Estimates, from a fitted model

Columns: ML-estimated volume per atom [Å³]; ML-estimated formation enthalpy [eV/atom]
ThSeO4 [I41/amd], 15.0 -2.62
Na3Pu0.04Sb0.96O4, 12.2 -1.93
Nd2ScPaO7, 14.1 -3.88
CsUMnO$_6$, 17.5 -2.61
PrU$_3$P$_2$O$_{22}$, 17.9 -2.33